Estimated by a model fitted to DFT

[estimated HSE06 hybrid DFT] HfO2 [Pca21], La on Hf's site next to interstitial Li: binding energy E_b (La_Hf^{1-} + Li_i^{1-} -> (La_Hf-Li_i)^{2-}, energy cost of separating the pair) = 0.34 eV